Surrogate-model predictions

Within ML-r2SCAN+rVV10, cubic thorium (100) covered by orthorhombic ditungsten carbide (101) is found to have an ideal work of separation of 3.94 J/m².
rhombohedral calcium cyanamide (01-12) covered by hexagonal cadmium (0001) was studied in ML-r2SCAN+rVV10 (remark: this method failed a lab check: work of separation), where its ideal work of separation equals 0.45 J/m².
Within ML-r2SCAN+rVV10, cubic TiRe (111) covered by orthorhombic Pt3Ge2 (100) is found to have an ideal work of separation of 4.67 J/m².
Within ML-r2SCAN+rVV10, tin selenide (010) [Cmcm] covered by cubic aluminum antimonide (110) is found to have an ideal work of separation of 0.43 J/m².
trigonal Ni2In3 (0001) covered by cubic palladium (111) was studied in ML-r2SCAN+rVV10, where its ideal work of separation equals 3.21 J/m².
Within ML-r2SCAN+rVV10, cubic rubidium sulfide (111) covered by orthorhombic SrSi6N8 (010) is found to have an ideal work of separation of 0.38 J/m².
tetragonal molybdenum disilicide (001) covered by hexagonal titanium silicon carbide (10-12) was studied in ML-r2SCAN+rVV10, where its ideal work of separation equals 3.54 J/m².
tetragonal CuPN2 (101) covered by tetragonal tungsten monoboride (001) was studied in ML-r2SCAN+rVV10 (remark: this method failed a lab check: work of separation), where its ideal work of separation equals 2.51 J/m².
I-42d ZnSnP2(110) on I4/mcm AgAuF4(110) was studied in ML-r2SCAN+rVV10, where its ideal work of separation equals 0.97 J/m².
trigonal Hf2N2S (01-11) covered by trigonal SrMg2As2 (10-11) was studied in ML-r2SCAN+rVV10, where its ideal work of separation equals 0.79 J/m².
Within ML-r2SCAN+rVV10, tetragonal AgYTe2 (100) covered by silica (001) [P4_12_12] is found to have an ideal work of separation of 1.59 J/m².
rhombohedral strontium nitride iodide (10-14) covered by cubic zinc gallate (110) was studied in ML-r2SCAN+rVV10, where its ideal work of separation equals 1.17 J/m².
orthorhombic iron diphosphide (001) covered by orthorhombic SrCaGe (001) was studied in ML-r2SCAN+rVV10, where its ideal work of separation equals 1.91 J/m².
Pm-3m TbHg(110) on Pm-3m Ti3AlN(110) was studied in ML-r2SCAN+rVV10, where its ideal work of separation equals 3.1 J/m².
gallium selenide (0001) [P6_3/mmc] covered by cubic ScPt3 (111) was studied in ML-r2SCAN+rVV10 (remark: this method failed a lab check: work of separation), where its ideal work of separation equals 0.94 J/m².
Within ML-r2SCAN+rVV10, rhombohedral yttrium oxyfluoride (01-12) covered by hexagonal tungsten disulfide (0001) is found to have an ideal work of separation of 0.31 J/m².
Within ML-r2SCAN+rVV10, Pnnm Pd2B(010) on P6/mmm BaAg5(10-10) is found to have an ideal work of separation of 2.1 J/m².
Within ML-r2SCAN+rVV10, Fm-3m Pt(110) on P-6m2 WC(10-10) is found to have an ideal work of separation of 4.83 J/m².
cubic cesium lead chloride (110) covered by cubic ZrMo2 (100) was studied in ML-r2SCAN+rVV10 (remark: this method failed a lab check: work of separation), where its ideal work of separation equals 1.45 J/m².
Within ML-r2SCAN+rVV10, orthorhombic TaVO5 (100) covered by cubic aluminum phosphide (100) is found to have an ideal work of separation of 1.28 J/m².
Within ML-r2SCAN+rVV10, cubic cesium tellurium bromide (111) covered by cubic aluminum (111) (remark: this method failed a lab check: work of separation) is found to have an ideal work of separation of 0.44 J/m².
cubic YIr2 (110) covered by cubic niobium-tin (110) was studied in ML-r2SCAN+rVV10, where its ideal work of separation equals 6.54 J/m².
P-6m2 NbN(10-10) on Immm V3B4(112) was studied in ML-r2SCAN+rVV10, where its ideal work of separation equals 2.98 J/m².
cubic ThRh3 (100) covered by hexagonal BaAg5 (10-10) was studied in ML-r2SCAN+rVV10, where its ideal work of separation equals 2.68 J/m².
Cmcm ZrSi(111) on I4/mmm TiAl3(101) was studied in ML-r2SCAN+rVV10, where its ideal work of separation equals 2.59 J/m².
Within ML-r2SCAN+rVV10, cubic NdPt2 (100) covered by tetragonal indium (001) is found to have an ideal work of separation of 2.48 J/m².
orthorhombic Sr2PdO3 (001) covered by tetragonal magnesium fluoride (110) was studied in ML-r2SCAN+rVV10, where its ideal work of separation equals 0.5 J/m².
Within ML-r2SCAN+rVV10, orthorhombic LaRh (111) covered by cubic platinum (111) is found to have an ideal work of separation of 3.68 J/m².
tetragonal praseodymium oxyiodide (001) covered by cubic SrPd2 (100) was studied in ML-r2SCAN+rVV10 (remark: this method failed a lab check: work of separation), where its ideal work of separation equals 0.63 J/m².
Within ML-r2SCAN+rVV10, rhombohedral gallium oxide (01-12) covered by tetragonal Ti3Ge (110) (remark: this method failed a lab check: work of separation) is found to have an ideal work of separation of 3.11 J/m².
trigonal CaMg2As2 (0001) covered by cubic titanium carbide (100) was studied in ML-r2SCAN+rVV10 (remark: this method failed a lab check: work of separation), where its ideal work of separation equals 1.12 J/m².
orthorhombic iron diphosphide (010) covered by orthorhombic disilicon dinitride oxide (110) was studied in ML-r2SCAN+rVV10, where its ideal work of separation equals 2.16 J/m².